ML-r2SCAN predicts that Co72Ti17Ge11 metallic glass (remark: a learned potential made the glass) has a density (d) of 8.02 g cm⁻³. ML-r²SCAN+rVV10 gives amorphous In32Te68 (remark: a learned potential made the glass) a density (d) of 5.72 g cm⁻³. ML-r²SCAN+rVV10 gives amorphous Zn92Si8 oxide (remark: a learned potential made the glass) a density (d) of 5.21 g cm⁻³. ML-r²SCAN+rVV10 gives amorphous 45.6HfO2-20.8La2O3-13.4Al2O3-20.1SiO2 (mol%) (remark: a learned potential made the glass) a density (d) of 6.30 g cm⁻³.